Q: What does ML-DFT (r2SCAN) give for Ga at infinite dilution in Ti (P6_3/mmc, hexagonal)?
A: The solution energy relative to the elemental solute is -1.1 eV.

Q: What does ML-r²SCAN+rVV10 with HSE06 band edges give for a substitutional Ta impurity at the Mo site (TaMo) in MoTe2 (P-6m2, hexagonal) (remark: further charges may be stable)?
A: The charge-state transition level (0/1−) referenced to the VBM is 0.2 eV.

Q: What does ML-DFT (r2SCAN) give for KCa2Nb3O10 (P2_1/m, monoclinic)?
A: The electron band mass is 0.6 mₑ.

Q: What does ML-DFT (r2SCAN) give for NiRuGe (Cm, monoclinic)?
A: The plasma energy ħω_p is 3.3 eV.

Q: What does ML-DFT (PBEsol) give for ScCuC2 (Amm2, orthorhombic)?
A: The K_0 is 157 GPa.

Q: What does ML-DFT (r2SCAN) give for Ca2In/GaAs(001)?
A: The interface energy E_int is -1.1 J m⁻².

Task: estimate the ML-r²SCAN on a learned potential's paths result for interstitial O diffusion in Sr2BiCdO6 (P2_1/c, monoclinic) (path: the easiest).
Answer: migration energy barrier 1.0 eV

Task: estimate the ML-DFT (r2SCAN) result for the (11-20) facet of Sc2Co3P (P6_3/mmc, hexagonal).
Answer: work function Φ 3.8 eV

Q: What does ML-r²SCAN+rVV10 with HSE06 band edges give for an As(0001) contact to h-BN monolayer (remark: this method failed a lab check)?
A: The electron injection barrier is 3.3 eV.

Q: What does ML-DFT (r2SCAN) give for PdSe (P42/mmc)?
A: The K_0 is 96 GPa.

Task: estimate the ML-hybrid DFT (HSE06) result for Mg vacancy in MgNb2S4 (Pnnm) (remark: further charges may be stable).
Answer: charge-state transition level (0/1−) referenced to the VBM 0.0 eV

Task: estimate the ML model of the study of adsorption in HSE06 (starting from r²SCAN's structures) result for the (013) surface of CaIn2O4 (Pnma).
Answer: energy of fluorine adsorption with the Heyd–Scuseria–Ernzerhof (HSE06) functional 0.4 eV

Q: What does ML-DFT (r2SCAN) give for Mg2Re2Si3N10 (C2/c)?
A: The formation enthalpy is -0.7 eV atom⁻¹.

Task: estimate the ML-hybrid DFT (HSE06) result for MgCdZnAs2 (P2/m, monoclinic).
Answer: estimated E_gap 0.7 eV

Q: What does ML-hybrid DFT (HSE06) give for Zr3MoN5 (P-1, triclinic)?
A: The estimated E_gap is 0.2 eV.

Q: What does an ML model of a learned potential give for amorphous Si59Al28Y13 oxide?
A: The dens. is 2.7 g/cm^3.

Task: estimate the ML model of the study of adsorption in HSE06+D4 (starting from r²SCAN's structures) result for the (10-2) surface of Zr6BeNi18Ge7 (P21/m).
Answer: E_ads of H2O (HSE06+D4) -1.1 eV

Q: What does ML-hybrid DFT (HSE06) give for the (10-14) facet of RbTbO2 (R-3m, rhombohedral) (from the bulk band edges) (remark: 4f levels left out)?
A: The valence band maximum below the vacuum level is 4.6 eV.

Q: What does ML-hybrid DFT (HSE06) give for the (20-1) surface of Rb2MoCl6 (C2/m) (from the bulk band edges)?
A: The valence band maximum below the vacuum level is 6.7 eV.

Task: estimate the ML-r²SCAN+rVV10 result for RbCo3S5 (P2_1/m, monoclinic).
Answer: K_0 77 GPa

Task: estimate the ML-r²SCAN+rVV10 with HSE06 band edges result for the Bi2OS2(001)/TeO3(11-20) interface.
Answer: VBM of the film relative to the substrate 2.9 eV

Task: estimate the ML-DFT (r2SCAN) result for the (001) facet of Ba4Th3O10 (Pbca, orthorhombic).
Answer: valence band maximum below the vacuum level 3.8 eV

Q: What does ML-r²SCAN+rVV10 give for Pm-3m TiIr3(111) on I-42d CuAlS2(101) (remark: this method failed a lab check)?
A: The work of separation is 2.1 J m⁻².

Q: What does ML-DFT (r2SCAN) give for the Cu(Ga) alloy at 450 K?
A: The GB segregation free energy is -0.2 eV.

Task: estimate the ML-r²SCAN+rVV10 result for CdP2(100) covered by monoclinic Al2O3(100) (remark: this method failed a lab check).
Answer: work of separation 0.4 J m⁻²

Q: What does ML-r²SCAN+U+rVV10 give for Sr5Ni5O13 (Pnma, orthorhombic)?
A: The modulus of rigidity is 60 GPa.

Q: What does ML-r²SCAN with HSE06 band edges give for interstitial H in La2O2Se (P-3m1) (in the growth that favours it most) (remark: further charges may be stable)?
A: The formation energy (E_F = E_g/2) is 1.2 eV.

Task: estimate the ML-DFT (r2SCAN) result for the (0001) facet of KMgIrH6 (P312, trigonal) (from the bulk band edges).
Answer: valence band maximum below the vacuum level 4.0 eV

Q: What does ML-HSE06 on a learned potential's paths give for O vacancy diffusion in TiZr7O16 (Immm, orthorhombic) (ion charge: -2, path: the easiest)?
A: The migration energy barrier is 0.8 eV.

Q: What does ML-r²SCAN+D3 give for Se0.73As0.09Ge0.09Si0.09 glass (remark: a learned potential made the glass)?
A: The estimated E_g (without band tails) is 1.8 eV.

Task: estimate the ML-DFT (r2SCAN) result for Ga3Sr on amorphous ZrO2 (remark: a learned potential made the glass; this method failed a lab check).
Answer: Φ_m,eff 3.6 eV

Q: What does ML-DFT (r2SCAN) give for the (01-13) facet of CaLaZn2Si2 (P-3m1, trigonal)?
A: The work function Φ is 3.5 eV.